Machine-learning estimates, not calculations

With ML-predicted r2SCAN+rVV10, we obtain for the F-43m CdS(110)/P42/mnm GeO2(110) interface a separation work of 0.4 J m-2.

With ML-predicted r2SCAN+rVV10, we obtain for Pca21 HfO2(100) on I23 Bi12SiO20(100) a separation work of 1.7 J m-2.

With ML-predicted r2SCAN+rVV10, we obtain for the Cmcm ScSi(001)/F-43m ZnTe(110) interface (remark: this method failed a lab check: work of separation) a separation work of 0.8 J m-2.

With ML-predicted r2SCAN+rVV10, we obtain for the P4/mmm CuAu(110)/C2/c Cu6Sn5(110) interface a separation work of 2.2 J m-2.

Calculations on the Fm-3m BaF2(110)/Fm-3m Rb2PbCl6(110) interface with ML-predicted r2SCAN+rVV10 yield a separation work of 0.2 J m-2.

With ML-predicted r2SCAN+rVV10, we obtain for the Fm-3m HfN(100)/Fm-3m Au(111) interface a separation work of 2.4 J m-2.

Calculations on P4/nmm TaMoN(001) on P4/mmm SrNb4O6(001) with ML-predicted r2SCAN+rVV10 yield a separation work of 1.9 J m-2.

Calculations on the I-42d CuPN2(110)/P63mc MgTe(10-10) interface with ML-predicted r2SCAN+rVV10 yield a separation work of 0.8 J m-2.

Calculations on the Pnma Cr3C2(001)/R-3m Ba3V2O8(01-15) interface with ML-predicted r2SCAN+rVV10 (remark: this method failed a lab check: work of separation) yield a separation work of 1.6 J m-2.

Calculations on the Fm-3m Rh2P(111)/Cmc21 Rb2Se3(110) interface with ML-predicted r2SCAN+rVV10 (remark: this method failed a lab check: work of separation) yield a separation work of 0.8 J m-2.

Calculations on the C2/m Ni3Sn4(100)/Fm-3m Pd(110) interface with ML-predicted r2SCAN+rVV10 yield a separation work of 3.7 J m-2.

Calculations on the Pnma PbBr2(001)/R-3m Ba2PCl(0001) interface with ML-predicted r2SCAN+rVV10 yield a separation work of 0.5 J m-2.

With ML-predicted r2SCAN+rVV10, we obtain for the P-3m1 Ni2In3(10-10)/P-6m2 ZrTe(10-11) interface a separation work of 2.4 J m-2.

With ML-predicted r2SCAN+rVV10, we obtain for the P21/c MoO2(10-1)/P-3m1 HfSe2(0001) interface (remark: this method failed a lab check: work of separation) a separation work of 0.2 J m-2.

With ML-predicted r2SCAN+rVV10, we obtain for the F-43m CdTe(100)/F-43m ScPtSb(100) interface a separation work of 1.4 J m-2.

With ML-predicted r2SCAN+rVV10, we obtain for the Pm-3m YZn(110)/P63/mmc MoSe2(0001) interface (remark: this method failed a lab check: work of separation) a separation work of 1.1 J m-2.

With ML-predicted r2SCAN+rVV10, we obtain for the Pbcn Mo2C(101)/P213 PtAl(111) interface a separation work of 4.1 J m-2.

Calculations on Pb(001)/Re-terminated ReB2(0001) (rhenium diboride type) with ML-predicted r2SCAN+rVV10 (remark: this method has passed no lab check, and failed one on pairs that react) yield an ideal work of separation (W_sep) of 2.4 J m-2.

Calculations on the Fm-3m NbN(100)/P63/mmc NiSb(10-10) interface with ML-predicted r2SCAN+rVV10 yield a separation work of 1.3 J m-2.

Calculations on the Fm-3m Cu(111)/Fm-3m Ca(111) interface with ML-predicted r2SCAN+rVV10 yield a separation work of 2.3 J m-2.

Calculations on the I4/mmm ZrH2(112)/P6222 TaGe2(10-10) interface with ML-predicted r2SCAN+rVV10 yield a separation work of 3.2 J m-2.

Calculations on the Fd-3m LaRu2(110)/P21/c Bi2O3(10-1) interface with ML-predicted r2SCAN+rVV10 (remark: this method failed a lab check: work of separation) yield a separation work of 1.9 J m-2.

With ML-predicted r2SCAN+rVV10, we obtain for the P4/mmm FeNi(100)/Pnma LaAsTe(001) interface (remark: this method failed a lab check: work of separation) a separation work of 1.7 J m-2.

With ML-predicted r2SCAN+rVV10, we obtain for Immm Li2PdO2(011) on R-3m RbTmO2(0001) a separation work of 0.4 J m-2.